GaZnAgS3 in C2/c | ML-r2SCAN and r2SCAN+rVV10 | static dielectric constant κ: 9.1
Nb3Cr2Ge3 in P6_3/mcm | ML-r²SCAN | enthalpy of formation: -0.31 eV per atom